A fitted model's guesses for possibly hypothetical materials (not first-principles results).

Formula & Space group & Functional & Remark & max. atomic-sphere spin moment m$_{s}$ [Bohr magnetons] \\
\hline
Ni2O3 & P2/m & ML-r2SCAN+U & - & 1.6 \\
Sc$_{6}$CoTe$_{5}$ & C2/m & ML-DFT (r2SCAN) & - & 0.7 \\
NiCr$_{2}$NdCs$_{2}$P$_{4}$O$_{18}$ & C2 & ML-r2SCAN+U & 4f moments left out & 2.1 \\
IrSr$_{3}$NaO$_{6}$ & R$\bar{3}$c & ML-DFT (r2SCAN) & - & 0.8 \\